Estimates, from a fitted model

For each compound: ML-estimated band-gap energy [eV]; ML-estimated low-frequency dielectric constant; ML-estimated linear coefficient of thermal expansion [10⁻⁶/K]; ML-estimated mean atomic volume [Å³]; ML-estimated highest phonon frequency [cm⁻¹]
Rb0.95Cu0.05FeS2, 1.10, 10.1, 21.8, 26.0, 417
Zn0.55Ga0.62P0.45S0.38, 2.09, 11.7, 8.0, 20.0, 391
CdNaP, 1.07, 17.4, 23.9, 21.6, 247
NaHSe (sodium hydrogen selenide), 3.58, 7.2, 28.3, 20.2, 2328
GaSe0.83Te0.17, 1.90, 10.2, 9.9, 25.3, 306
BeSiP2, 2.02, 10.2, 4.3, 16.54, 613
Mg2GeS4, 3.15, 9.2, 11.7, 20.5, 440
Bi2FeSeO6 [R3c, #161], 2.45, 25.2, 11.3, 14.59, 771